| Formula | Functional | Valence band offset Ev(LuN) − Ev(Cs₂S₃) [eV] |
|---|---|---|
| film of Fm3̄m LuN(100) on Cmc2₁ Cs₂S₃(010) | ML-r²SCAN+rVV10 with HSE06 band edges | 1.2 |